{"compound": "Zn₀.₆₈₇₅Mg₀.₃₁₂₅O/In₀.₀₆₂₅Al₀.₂₅Ga₀.₆₈₇₅N interface, pseudomorphic on Al₀.₅Ga₀.₅N(0001)", "method": "ML-HSE06 + SOC", "remark": "this method failed a lab check", "VBO (Mg₀.₃₁₂₅Zn₀.₆₈₇₅O − In₀.₀₆₂₅Al₀.₂₅Ga₀.₆₈₇₅N) [eV]": -0.09}
{"compound": "a-(Al₂O₃)₀.₃₅₂(La₂O₃)₀.₂₄₈(SiO₂)₀.₄", "method": "ML-r2SCAN+rVV10", "remark": "a learned potential made the glass", "Young modulus [GPa]": 91}
{"compound": "Al₁₆As₃₁BiGa₁₆", "space_group": "P2", "method": "ML-DFT-r2SCAN", "directionally averaged lattice thermal conductivity κ_l at 300 K for a monoisotopic composition (Peierls–Boltzmann equation, r2SCAN) [W/m·K]": 23.0}
{"compound": "Hf2Zr3NiIr4W2", "space_group": "P1", "method": "ML-DFT-r2SCAN", "shear modulus of elasticity [GPa]": 82}
{"compound": "(0 0 1)-oriented CrPRb₃S₁₂Se surface", "space_group": "P2₁", "system": "from the bulk band edges", "method": "ML-DFT-HSE06", "valence band maximum below the vacuum level [eV]": 5.37}
{"compound": "LuVO4", "space_group": "I41/amd", "system": "O on V's site", "method": "ML-DFT-HSE06", "remark": "further charges may be stable", "(-/0) CTL above the VBM [eV]": 2.99}
{"compound": "CoAl(110)/TiO2-terminated BaTiO₃(001) stack", "method": "ML-r2SCAN+rVV10 with HSE06 band edges", "electron barrier height [eV]": 0.03}
{"compound": "Ba₃Pd₂S", "space_group": "P6₃/mmc", "method": "ML-DFT-r2SCAN", "ε_∞ (r2SCAN)": 9.9}
{"compound": "K4ZnAs2", "space_group": "R-3m", "system": "(11-26) surface, from the bulk band edges", "method": "ML-DFT-HSE06", "valence band maximum below the vacuum level [eV]": 2.78}
{"compound": "CsS(101) deposited on SnO(001)", "method": "ML-r2SCAN+rVV10 with HSE06 band edges", "VBO (CsS − SnO) [eV]": -0.22}
{"compound": "F₁₃Ge₂RuY₂", "space_group": "P1̄", "method": "ML-r2SCAN+rVV10", "compression modulus [GPa]": 30.8}
{"compound": "BeO₂H₂(001) deposited on Ga₂Te₅(101)", "method": "ML-r2SCAN+rVV10 with HSE06 band edges", "VBO (BeO₂H₂ − Ga₂Te₅) [eV]": -3.87}
{"compound": "BiMn₂O₁₆P₄Sn", "space_group": "P1̄", "method": "ML-r2SCAN+U", "shear modulus of elasticity [GPa]": 40.4}
{"compound": "Na(110)/Ca-terminated CaSnO₃(010) stack", "method": "ML-r2SCAN+rVV10 with HSE06 band edges", "electron barrier height [eV]": 0.20}
{"compound": "Br₆Mg₄O", "space_group": "P1̄", "method": "ML-r2SCAN and r2SCAN+rVV10", "high-frequency dielectric constant": 3.30}
{"compound": "Ba15Sc3Mn2Pd4", "space_group": "P4/mmm", "method": "ML-DFT-r2SCAN", "predicted energy band gap [eV]": 0.00}